Estimated by a model fitted to DFT

{"compound": "zinc-blende GaSb", "system": "Be on Ga's site next to Lu on Ga's site", "method": "surrogate HSE06", "E_B (neutral) [eV]": 0.1}
{"compound": "Cu2O", "space_group": "Pn-3m", "system": "Cu on O's site next to Sc on Cu's site", "method": "ML-HSE06", "binding energy (attraction positive) for Cu_O(0) + Sc_Cu(0) → Cu_O–Sc_Cu(0) [eV]": 1.47}
{"compound": "wurtzite AlN", "system": "first-neighbour pair formed by a single Ga atom replacing Al and the H_i defect", "method": "surrogate HSE06", "binding energy (positive if they attract) (between neutral defects) [eV]": -0.02}
{"compound": "B4 ZnO", "system": "extra Cu atom between lattice sites with Na on the Zn sublattice as its nearest neighbour", "method": "estimated HSE06", "binding energy (positive if they attract) (Na_Zn(-1) + Cu_i(+2) → Na_Zn–Cu_i(+1)) [eV]": 1.43}
{"compound": "Ge-I", "system": "P_Ge substitutional defect immediately neighbouring the Mn_i defect", "method": "ML-HSE06", "complex binding energy, P_Ge(+1) + Mn_i(0) → P_Ge–Mn_i(+1) [eV]": 0.16}
{"compound": "silicon", "system": "Ag on Si's site next to Zn on Si's site", "method": "ML-predicted HSE06", "binding energy (positive if they attract) (Ag_Si(0) + Zn_Si(0) → Ag_Si–Zn_Si(0)) [eV]": 1.8}
{"compound": "monoclinic HfO2", "space_group": "P21/c", "system": "As on O's site next to Ta on Hf's site", "method": "ML-HSE06", "charge-conserving binding energy for As_O(+2) + Ta_Hf(+1) → As_O–Ta_Hf(+3) [eV]": -0.12}
{"compound": "Si2N2O", "space_group": "Cmc21", "system": "C on the Si sublattice and the Cr interstitial on neighbouring sites", "method": "estimated HSE06", "fixed-charge binding energy (q = 0) [eV]": 1.65}
{"compound": "zircon-type ZrSiO4", "system": "Hf on Zr's site next to Lu on Si's site", "method": "surrogate HSE06", "binding energy of the complex formed via Hf_Zr(0) + Lu_Si(0) → Hf_Zr–Lu_Si(0) [eV]": 0.19}
{"compound": "zinc-blende AlAs", "system": "nearest-neighbor pair of a H atom at an interstitial site and the As vacancy", "method": "ML-HSE06", "pair binding energy (v_As(0) + H_i(-1) → v_As–H_i(-1)) [eV]": 1.53}
{"compound": "β-Si3N4", "system": "complex of substitutional aluminum on the silicon sublattice and iron substituting for silicon", "method": "ML-predicted HSE06", "complex binding energy, Al_Si(-1) + Fe_Si(-1) → Al_Si–Fe_Si(-2) [eV]": -0.58}
{"compound": "rhombohedral LaAlO3", "system": "C on O's site next to Na on Al's site", "method": "ML-estimated HSE06", "binding energy (positive if they attract) (C_O(+6) + Na_Al(0) → C_O–Na_Al(+6)) [eV]": 2.6}
{"compound": "α-Al2O3", "system": "Na_i defect in the first coordination shell of the Hf-on-Al substitution", "method": "estimated HSE06", "binding energy (positive if they attract) (Hf_Al(-1) + Na_i(-1) → Hf_Al–Na_i(-2)) [eV]": 1.78}
{"compound": "zinc-blende ZnSe", "space_group": "F-43m", "system": "Zn_i defect immediately neighbouring substitutional As on the Se site", "method": "ML-estimated HSE06", "binding energy (Fermi level at mid-gap) [eV]": 1.28}
{"compound": "InGaZnO4", "space_group": "P2/m", "system": "substitutional Al on the In site adjacent to Sn substituting for Ga, an ordered alloy", "method": "ML-HSE06", "pair binding energy (Al_In(0) + Sn_Ga(+1) → Al_In–Sn_Ga(+1)) [eV]": 0.05}
{"compound": "bixbyite In2O3", "system": "Zr on the In sublattice with B at a site normally held by In as its nearest neighbour", "method": "estimated HSE06", "neutral binding energy [eV]": 0.19}
{"compound": "litharge-type SnO", "system": "nearest-neighbor pair of magnesium in place of one tin atom and a beryllium atom occupying a tin site", "method": "ML-predicted HSE06", "binding energy (Fermi level at the conduction band's bottom) [eV]": 0.08}
{"compound": "hexagonal La2O3", "system": "complex of Ga replacing a La atom and Nb in place of one La atom", "method": "ML-predicted HSE06", "fixed-charge binding energy for Ga_La(-2) + Nb_La(-2) → Ga_La–Nb_La(-4) [eV]": 0.13}
{"compound": "4H-SiC", "system": "O in place of one C atom paired with Te at a Si site", "method": "surrogate HSE06", "binding energy associated with O_C(+1) + Te_Si(+1) → O_C–Te_Si(+2) [eV]": 2.17}
{"compound": "cubic ZnTe", "system": "substitutional Sr on the Zn sublattice paired with W replacing a Zn atom", "method": "ML-estimated HSE06", "binding energy, neutral complex from neutral partners [eV]": 0.14}
{"compound": "wurtzite GaN", "system": "Cl_N substitution paired with substitutional Mg on the Ga sublattice", "method": "surrogate HSE06", "charge-neutral pair binding energy [eV]": 4.14}
{"compound": "β-Ga2O3", "system": "Mg in place of one Ga atom next to Te at an O site", "method": "ML-HSE06", "binding energy at E_F = mid-gap [eV]": 0.18}
{"compound": "α-quartz SiO2", "system": "nearest-neighbour configuration of the As_O substitutional defect and I on the O sublattice", "method": "ML-HSE06", "pair binding energy (As_O(+2) + I_O(+1) → As_O–I_O(+3)) [eV]": -0.29}
{"compound": "SiGe, ordered as zinc blende (the real alloy is random)", "system": "rhenium substituting for silicon next to interstitial nickel", "method": "ML-predicted HSE06", "binding energy for E_F pinned at mid-gap [eV]": 0.32}
{"compound": "anatase (TiO2)", "system": "complex of one Te atom in place of a host O atom and H at an interstitial site at nearest-neighbour separation", "method": "ML-predicted HSE06", "binding energy evaluated at the conduction band's bottom [eV]": 0.14}
{"compound": "HfZrO4", "space_group": "Pc", "system": "Al_Hf-Li_Hf pair, an ordered alloy", "method": "estimated HSE06", "stabilization energy of the pair in Al_Hf(-1) + Li_Hf(0) → Al_Hf–Li_Hf(-1) [eV]": 1.14}
{"compound": "zinc-blende GaAs", "system": "F_As-Ga_As pair", "method": "estimated HSE06", "binding energy, neutral complex from neutral partners [eV]": 1.76}
{"compound": "bixbyite Y2O3", "system": "Ag_Y-Fe_i pair", "method": "ML-HSE06", "Fermi-level-dependent binding energy at mid-gap [eV]": 1.33}
{"compound": "cubic BN", "system": "complex of substitutional Al on the B site and the Cd_B substitutional defect at nearest-neighbour separation", "method": "ML-HSE06", "defect-pair binding energy for Al_B(0) + Cd_B(0) → Al_B–Cd_B(0) [eV]": 0.04}
{"compound": "zinc-blende InP", "system": "Se on P's site next to interstitial Co", "method": "surrogate HSE06", "binding energy (positive if they attract) (between neutral defects) [eV]": -0.36}
{"compound": "MgO", "space_group": "Fm-3m", "system": "complex of an arsenic atom occupying a magnesium site and a C_Mg substitution", "method": "ML-predicted HSE06", "binding energy (positive if they attract) (Fermi level at the valence band's top) [eV]": -0.64}
{"compound": "CuAu-I ordered InGaAs2", "system": "Hf_In-Mg_Ga pair, an ordered alloy", "method": "ML-predicted HSE06", "reaction energy gain for Hf_In(+1) + Mg_Ga(-1) → Hf_In–Mg_Ga(0) [eV]": 0.28}